Machine-learning estimates, not calculations

3C-SiC in F-43m, gallium at a carbon site next to the silicon vacancy
functional: estimated HSE06
binding energy of the +1 complex: 3.8 eV

alpha-Al2O3 in R-3c, nearest-neighbour configuration of one Ge atom in place of a host Al atom and the C_i defect
functional: ML-estimated HSE06
binding energy (positive if they attract) (Ge_Al(+1) + C_i(+1) → Ge_Al–C_i(+2)): -0.24 eV

BN in F-43m, nearest-neighbor pair of a H_i interstitial and Nb on the B site
functional: surrogate HSE06
reaction energy gain for Nb_B(0) + H_i(0) → Nb_B–H_i(0): 2.44 eV

monoclinic HfO2 in P21/c, Fe_Hf-Mg_Hf complex
functional: surrogate HSE06
binding energy (positive if they attract) (Fe_Hf(-2) + Mg_Hf(-2) → Fe_Hf–Mg_Hf(-4)): -0.73 eV

monoclinic Ga2O3, S on O's site next to Te on O's site
functional: ML-estimated HSE06
binding energy of the pair in charge state +4: 0.01 eV

wurtzite AlN in P63mc, Fe_Al-Zr_Al pair
functional: estimated HSE06
neutral-state association energy: 2.08 eV

diamond (C), substitutional S next to substitutional vanadium
functional: surrogate hybrid DFT (HSE06)
pairing energy (S$_{C}^{+1}$ + vanadium$_{C}^{0}$ → (S$_{C}$-vanadium$_{C}$)$^{+1}$, positive = bound): 2.38 eV

crystalline InGaZnO4, with Ga and Zn ordered in rows, 1NN complex of the Ag-on-In substitution with a single Y atom replacing Ga
functional: ML-HSE06
equilibrium binding energy at the conduction band's bottom: 0.14 eV

bixbyite In2O3, oxygen atom at an interstitial site beside lanthanum replacing an indium atom
functional: ML-predicted HSE06
complex binding energy with E_F at mid-gap: 0.51 eV

hafnon, HfSiO4, Cu on Hf's site next to La on Si's site
functional: ML-predicted HSE06
energy gain upon Cu_Hf(-1) + La_Si(+1) → Cu_Hf–La_Si(0): 2.33 eV

hexagonal GaN, Y on Ga's site next to interstitial N
functional: ML-predicted HSE06
stabilization energy of the pair in Y_Ga(0) + N_i(+1) → Y_Ga–N_i(+1): 0.03 eV

HfZrO4 in Pc, Ga on Zr's site next to Si on Hf's site, an ordered alloy
functional: estimated HSE06
pair binding energy for a Fermi level at the conduction band's bottom: -0.33 eV

wurtzite ZnO, Al on the Zn site paired with a Zn atom at an interstitial site
functional: ML-predicted HSE06
defect-pair binding energy for Al_Zn(+1) + Zn_i(+2) → Al_Zn–Zn_i(+3): -1.08 eV

rutile GeO2, Si_O-Zr_Ge pair
functional: surrogate HSE06
binding energy (positive if they attract) (between neutral defects): -0.1 eV

monoclinic ZrO2, Sr on Zr's site next to interstitial N
functional: ML-predicted HSE06
pair binding energy for a Fermi level at the conduction band's bottom: -0.48 eV

α-quartz SiO2 in P3221, Hf_Si substitution beside B substituting for Si
functional: estimated HSE06
binding energy (positive if they attract) (Fermi level at mid-gap): 0.31 eV

Ge-I, W on Ge's site next to interstitial Cr
functional: surrogate HSE06
binding energy (positive if they attract) (W_Ge(0) + Cr_i(+1) → W_Ge–Cr_i(+1)): 0.82 eV

silicon, Pd-on-Si substitution and a vacant Si site side by side
functional: ML-predicted HSE06
E_B (neutral): 2.36 eV